crystal & space group & system & theory & remark & result \\
\hline
Au4Ca2InSn3 & P3 & - & ML-DFT-r2SCAN & - & vl 3.19 km/s \\
Ba9Ca17O27Pd & P3m1 & evaluated at temperature T = 300 K & ML-DFT-r2SCAN & - & median mean free path of heat-carrying phonons 14.5 nm \\
IK2O6Y & Fm-3m & - & ML-DFT-r2SCAN & - & zero-point vibrational energy 60.6 meV per atom \\
Ag6PbSe4 & Fm-3m & - & ML-r²SCAN+rVV10 & - & reflectivity at the bottom of the spectral dip 34.5 % \\
CsF8K2Np & I-4m2 & - & ML-r²SCAN shifted to the HSE06 gap & - & ideal PCE at 0.5 μm absorber thickness (direct transitions only) 0.3 % \\
Ho2MgO6Rh & P2_1/c & - & ML-DFT-HSE06 & 4f levels left out & estimated minimum direct band gap 1.57 eV \\
Li5Hf2F13 & C2/m & - & ML-DFT-r2SCAN & - & frequency of the highest polar LO mode 640 1/cm \\
B12CsLi4Ta3 & P6/mmm & - & ML-DFT-r2SCAN & - & DOS at the Fermi level 0.187 per eV per atom \\
AlBa6Cu3F25Rb & Pnma & - & ML-DFT-r2SCAN & - & atomization energy per atom 4.68 eV atom⁻¹ \\
Pt2YZn & Cmmm & - & ML-DFT-r2SCAN & - & Fermi-surface rms average of vF 7.60 ×10⁵ m/s \\
C3H15Cl3MnIO3P & P2_1 & - & ML-r²SCAN+rVV10 shifted to the HSE06 gap & - & direct absorption onset at α = 10 μm⁻¹ 6.67 eV \\
Zr13Nb3N16 & P-6m2 & - & ML-DFT-r2SCAN & - & atomization energy per atom 7.10 eV atom⁻¹ \\